Machine-learning estimates for possibly hypothetical materials (not first-principles results).

ML-r2SCAN with HSE06's shift run on SrO-doped Bi2O3 glass (5.8 mol% SrO) (remark: a learned potential made the glass; this method failed a lab check) finished: estimated Tauc gap = 2.92 eV